Estimates for ideal, clean interfaces

{"compound": "WSi2 (110) on top of δ-NbN (100)", "method": "surrogate r²SCAN+rVV10", "work of separation [J/m²]": 2.8}